ML estimates for materials that may not exist (not simulated directly)

Calculations on amorphous Ge24As29Si13Se34 with ML-r2SCAN+D3 (remark: a learned potential made the glass) yield an estimated band gap E_g excluding band-tail states of 1.45 eV.
With ML-r²SCAN, we obtain for amorphous Si50Ta34Sr16 oxynitride with 17% N (remark: a learned potential made the glass) an estimated bandgap with tail states of 3.01 eV.